Estimated by a model fitted to DFT

formula, space group, case, theory, remark, result
bixbyite In2O3, Ia-3, Hf_In-V_In pair, estimated HSE06, shallow levels aren't counted, transition level for +1/-2 relative to the VBM 1.74 eV
Pt, Fm-3m, "In_Pt bound to a nearest-neighbour Pt vacancy, fcc", surrogate r2SCAN, -, long-range migration barrier 1.64 eV
monoclinic Ga2O3, -, complex of Re on the Ga site and a vacant O site, surrogate HSE06, -, binding energy with the Fermi level at mid-gap -1.08 eV
"crystalline InGaZnO4, with Ga and Zn ordered in rows", -, Zn on Ga's site next to interstitial Zn, estimated HSE06, -, binding energy (positive if they attract) (Zn_Ga(0) + Zn_i(+2) → Zn_Ga–Zn_i(+2)) 1.31 eV
wurtzite GaN, -, arsenic atom occupying a nitrogen site next to hafnium replacing a gallium atom, ML-HSE06, -, energy released by the reaction As_N(0) + Hf_Ga(+1) → As_N–Hf_Ga(+1) -0.17 eV
germanium, -, complex of C replacing a Ge atom and Te on the Ge site, ML-predicted HSE06, -, stabilization energy of the pair in C_Ge(0) + Te_Ge(+2) → C_Ge–Te_Ge(+2) -0.21 eV
β-SiC, -, 1NN complex of Sb on the Si sublattice with the Al_C substitutional defect, surrogate HSE06, -, charge-conserving binding energy for Al_C(+1) + Sb_Si(+1) → Al_C–Sb_Si(+2) 0.02 eV
α-Al2O3, -, nearest-neighbor pair of Cl in place of one O atom and Be in place of one Al atom, estimated HSE06, -, equilibrium binding energy at mid-gap 1.54 eV
zinc-blende AlAs, -, C(i) carrying total charge +2, ML-estimated r2SCAN, -, migration barrier 0.98 eV
beta-Si3N4, -, Hf_Si-Sc_Si pair, ML-predicted HSE06, shallow levels aren't counted, ε(-1/-2) above the valence band maximum 5.06 eV
ZrO2, -, "Cu in interstitial configuration with charge 0, monoclinic", ML-estimated r2SCAN, -, activation energy for migration 1.89 eV
α-quartz SiO2, -, fluorine atom occupying an oxygen site beside a bromine atom occupying an oxygen site, ML-estimated HSE06, -, pair binding energy (Br_O(-1) + F_O(-1) → Br_O–F_O(-2)) 0.13 eV
zinc-blende GaAs, -, single Te atom replacing As as a nearest neighbour of an interstitial Mn atom, surrogate HSE06, -, equilibrium binding energy at the conduction band's bottom 0.08 eV
BeO, P63mc, "interstitial Mo [+1], wurtzite", ML-estimated r2SCAN, -, energy barrier for diffusion (excluding formation) 1.59 eV
zinc-blende InP, -, Ag_In-S_P complex, surrogate HSE06, shallow levels aren't counted, E_C − ε(0/-1) 1.08 eV
HfZrO4, Pc, "complex of B substituting for Hf and interstitial H, an ordered alloy", estimated HSE06, -, binding energy (positive if they attract) (B_Hf(0) + H_i(+1) → B_Hf–H_i(+1)) 0.94 eV
HfO2, Pca21, Lu on Hf's site next to a vacancy of Hf, estimated HSE06, shallow levels aren't counted, -2/-3 transition level relative to the CBM (downward) 4.06 eV
CaF2, No. 225, vanadium interstitial next to a F-site vacancy, estimated hybrid DFT (HSE06), shallow levels aren't counted, (+1/0) defect level above the top of the valence band 7.45 eV
YOF, R-3m, "Pd_i carrying total charge 0, rhombohedral", ML-estimated r2SCAN, -, migration energy 1.39 eV
cubic Y2O3, Ia-3, N on the O site paired with a Mn_i interstitial, ML-predicted HSE06, -, binding energy evaluated at mid-gap 1.4 eV
rutile TiO2, P42/mnm, Ge on Ti's site next to I on O's site, ML-predicted HSE06, -, binding energy (positive if they attract) (Ge_Ti(0) + I_O(+3) → Ge_Ti–I_O(+3)) 0.18 eV
2H-WSe2, P63/mmc, complex of a Cl_Se substitution and F in place of one Se atom, estimated HSE06, -, Fermi-level-dependent binding energy at the conduction band's bottom 0.72 eV
wurtzite ZnO, P63mc, complex of Ga in place of one Zn atom and a Mn_i interstitial, estimated HSE06, shallow levels aren't counted, energy of the +1/0 transition above the valence band top 2.51 eV
Cu2O, Pn-3m, "interstitial Ge [0], cuprite", ML-HSE06, -, rate-limiting migration barrier 0.59 eV